Output of a DFT surrogate for possibly hypothetical materials:

At the ML-r²SCAN with HSE06 band edges level, Cl on O's site in BaCa3NdBiSe4O18 [P1] (remark: further charges may be stable; 4f levels left out) shows a (0/+) donor level above the valence band of 2.36 eV.